Values estimated by a neural network for possibly hypothetical materials

Ba₂Ca₂Ga₂Co₆C₅ (P4mm) by ML-r2SCAN → heat of formation -0.10 eV atom⁻¹
Ag₂MgSiSe₄ (I4̄) by ML-HSEsol → heat of formation -0.64 eV atom⁻¹